Machine-learning estimates, not calculations

3C-SiC (F-43m), Be on Si's site next to interstitial Mn by estimated DFT-HSE06 (remark: shallow levels aren't counted) -> donor level (+1/0) above E_v 1.32 eV
wurtzite GaN (P63mc), Li on Ga's site next to interstitial Mn by ML-predicted DFT-HSE06 (remark: shallow levels aren't counted) -> double donor level (+2/+1) above E_v 0.39 eV
monoclinic hafnium(IV) oxide, Cu_Hf–Cd_Hf pair by estimated DFT-HSE06 (remark: shallow levels aren't counted) -> double acceptor level (-1/-2) above E_v 1.34 eV
beta-Si3N4 (P63/m), vacancy of N next to interstitial K by ML-predicted DFT-HSE06 (remark: shallow levels aren't counted) -> acceptor ionization energy (0/-1) 3.99 eV
monoclinic ZrO2 (P21/c), Mo on Zr's site next to Ta on Zr's site by estimated DFT-HSE06 (remark: shallow levels aren't counted) -> triple donor level (+3/+2) above E_v 2.59 eV
aluminium nitride, P_Al–Be_Al pair by estimated DFT-HSE06 (remark: shallow levels aren't counted) -> transition level (+1/-1) above E_v 4.4 eV
beta-Ga2O3 (C2/m), In on Ga's site next to Zn on Ga's site by ML-estimated DFT-HSE06 (remark: shallow levels aren't counted) -> donor level (+1/0) above E_v 0.65 eV
diamond (carbon), Clᵢ–S_C pair by ML-predicted DFT-HSE06 (remark: shallow levels aren't counted) -> acceptor ionization energy (0/-1) 4.29 eV
anatase titanium(IV) oxide (I4₁/amd), Liᵢ–La_Ti pair by surrogate DFT-HSE06 (remark: shallow levels aren't counted) -> double donor level (+2/+1) above E_v 0.85 eV
α-aluminum(III) oxide, Vac_O–Sc_Al pair by ML-predicted DFT-HSE06 (remark: shallow levels aren't counted) -> triple acceptor level (-2/-3) above E_v 7.9 eV